Estimated by a model fitted to DFT

β-Ga2O3, Si atom occupying a Ga site paired with a Cl interstitial by ML-HSE06 (remark: shallow levels aren't counted) -> ε(+2/+1) above the valence band maximum 2.36 eV
wurtzite AlN, Ga on Al's site next to Sn on Al's site by ML-HSE06 (remark: shallow levels aren't counted) -> position of the +1/-1 level above the VBM 4.49 eV